Surrogate-model predictions for known or invented materials (not simulated directly):

| formula | theory | remark | W$_{sep}$ [J/m²] |
|---|---|---|---|
| rhombohedral SrSn$_2$As$_2$(0001) with an AlB2-type ThNi$_2$(10$\bar{1}$1) overlayer | ML-r2SCAN+rVV10 | this method failed a lab check | 1.47 |